Estimates, from a fitted model

Columns: ML-estimated lattice parameter a [Å]; ML-estimated volume per atom [Å³]
Ce8As2S15 (I41cd), 11.32, 24.2
Ba8Cu2.82Si9.18Sn0.57Ge33.34 (No. 223), 10.98, 23.1
ZrFe1.92Co0.08 (No. 227), 7.61, 14.75
SrV2H2Co3O10 (No. 166), 6.89, 11.35
BaMg0.9Zn0.1PF (No. 129), 4.351, 21.9
NaTl3I5 (No. 190), 9.52, 38.7
MoAu4 (No. 87), 5.864, 16.52
AgGeTe (No. 198), 6.80, 23.5
CePPt (No. 109), 4.294, 20.4
Ga3SiMoO11 (No. 167), 7.61, 13.86
La2Ni7P6 (P-421m), 6.33, 14.63
Hg3F5 (No. 193), 6.41, 14.67
RbGd0.97La0.03Se2 (No. 166), 4.267, 31.1
Fe3Re7 (No. 217), 6.38, 13.67
Ce8Ga16Ge30 (No. 223), 7.69, 20.7
GaNiSb (No. 216), 6.030, 17.69
YbPPd (No. 189), 6.80, 17.33
K2TeCrO11 (No. 173), 7.93, 15.81
La2ScWO6 (No. 148), 6.83, 13.35
In5C16Sn10 (F-43m), 5.233, 15.41
Mn3Ir0.1Co0.9Si (No. 198), 6.78, 12.25
CuFeW3O8 (No. 186), 5.725, 11.21
Hf5Mg5Al12Fe4Si6 (No. 123), 7.42, 16.00
Ni0.368Ge0.032Fe0.4Cr0.2 (No. 225), 4.371, 11.73